# Learned estimates of DFT results for known or invented materials

[ML-HSE06 with spin–orbit coupling] MgSTe (62.5% Te)/indium arsenide grown on AlP(001) (remark: this method failed a lab check): electron barrier from MgS₀.₃₇₅Te₀.₆₂₅ into InAs = -0.75 eV
[ML-HSE06 with spin–orbit coupling] germanium/Si₀.₂₈₁₂₅Ge₀.₅₉₃₇₅Sn₀.₁₂₅ grown on Si₀.₉₀₆₂₅Ge₀.₀₉₃₇₅(001) (remark: this method failed a lab check): electron barrier from Ge into Si₀.₂₈₁₂₅Ge₀.₅₉₃₇₅Sn₀.₁₂₅ = -0.22 eV